| Compound | Symmetry | Theory | Result |
|---|---|---|---|
| Bi2Cs3Te3 (100) | Pmmn, no. 59 | ML-DFT-r2SCAN | surface formation energy 0.14 J m-2 |
| C2Hf3N2Ti | I4, no. 79 | ML-DFT-r2SCAN | formation energy -1.55 eV atom⁻¹ |